Surrogate-model predictions

## SiC in P63mc, Ta migration by the interstitial mechanism, 4H, charge +1
estimated HSE06 results
migration barrier: 2.43 eV

## monoclinic HZO in #7, complex of a W-on-Hf substitution and an As-on-O substitution (W_Hf–As_O), alloy in an ordered configuration
ML-HSE06 results
remark: shallow levels aren't counted
(0/-) acceptor level below the conduction band: 1.72 eV

## Al2O3 in C2/m, Sb migration by the vacancy mechanism, θ-phase, on Al's site, paired with a vacancy of Al, charge -3
surrogate r²SCAN results
migration barrier: 2.77 eV

## orthorhombic hafnium dioxide in #29, complex of a W-on-Hf substitution and a Li-on-Hf substitution (W_Hf–Li_Hf)
ML-HSE06 results
binding energy ((Li_Hf–W_Hf)⁺ formed from Li_Hf⁻ + W_Hf²⁺, positive means attraction): 0.85 eV

## beta-gallia, complex of a Ni interstitial and a F interstitial (Niᵢ–Fᵢ)
surrogate HSE06 results
binding energy ((Fᵢ–Niᵢ)⁺ formed from Fᵢ⁻ + Niᵢ²⁺, positive means attraction): 1.17 eV

## cubic indium sesquioxide, complex of a vacancy on the In sublattice and a Nb-on-In substitution (V_In–Nb_In)
ML-HSE06 results
remark: shallow levels aren't counted
(2+/-) transition level above the valence band: 1.45 eV

## monoclinic zirconium oxide, complex of a K interstitial and an Y-on-Zr substitution (Kᵢ–Y_Zr)
estimated HSE06 results
binding energy (neutral defects, positive means attraction): 4.99 eV

## wurtzite gallium(III) nitride in #186, complex of a C interstitial and a Mn-on-Ga substitution (Cᵢ–Mn_Ga)
estimated HSE06 results
binding energy (E_F = E_v + E_g/2, positive means attraction): 1.58 eV

## wurtzite aluminum nitride in #186, complex of a Li-on-Al substitution and an As-on-N substitution (Li_Al–As_N)
ML-estimated HSE06 results
binding energy ((As_N–Li_Al)⁻ formed from As_N⁰ + Li_Al⁻, positive means attraction): 1.8 eV

## zircon-type hafnium orthosilicate, migration of the Au interstitial, charge state +3
ML-predicted HSE06 results
migration barrier: 1.07 eV

## cubic boron nitride in #216, complex of a vacancy on the N sublattice and a Ge-on-B substitution (V_N–Ge_B)
estimated HSE06 results
binding energy ((Ge_B–V_N)²⁻ formed from Ge_B⁻ + V_N⁻, positive means attraction): 6.57 eV

## cubic zinc telluride in #216, complex of a Mg-on-Zn substitution and a Ge-on-Zn substitution (Mg_Zn–Ge_Zn)
surrogate HSE06 results
remark: shallow levels aren't counted
(2+/0) transition level above the valence band: 0.84 eV

## 2H-tungsten diselenide in #194, complex of an O-on-Se substitution and an Ag-on-W substitution (O_Se–Ag_W)
ML-predicted HSE06 results
remark: shallow levels aren't counted
(-/2-) double acceptor level above the valence band: 0.95 eV

## wurtzite zinc(II) oxide, complex of a F interstitial and a N-on-O substitution (Fᵢ–N_O)
ML-HSE06 results
binding energy ((N_O–Fᵢ)⁺ formed from N_O⁺ + Fᵢ⁰, positive means attraction): 1.99 eV

## beta-silicon nitride, complex of a Sr-on-Si substitution and a P-on-N substitution (Sr_Si–P_N)
surrogate HSE06 results
remark: shallow levels aren't counted
(2+/+) double donor level above the valence band: 1.1 eV

## germanium-I, complex of substitutional Si and substitutional Cl (Si_Ge–Cl_Ge)
surrogate HSE06 results
binding energy ((Cl_Ge–Si_Ge)³⁺ formed from Cl_Ge³⁺ + Si_Ge⁰, positive means attraction): -0.01 eV